Surrogate-model predictions

With estimated r2SCAN+rVV10, we obtain for I4/m Zr5Te4(100) on Imm2 Cu2SnTe3(121) a W_sep of 0.91 J/m^2.

Calculations on Pm-3m HoRh(110) on I41/amd Sn(101) with estimated r2SCAN+rVV10 yield a W_sep of 2.26 J/m^2.

With estimated r2SCAN+rVV10, we obtain for the tetragonal zirconium dihydride (101)/tetragonal niobium phosphide (103) interface a W_sep of 2.51 J/m^2.

Calculations on the antimony(0001)/hafnium monosilicide (111) interface with estimated r2SCAN+rVV10 (remark: this method has passed no lab check, and failed one on pairs that react) yield a W_sep of 1.08 J/m^2.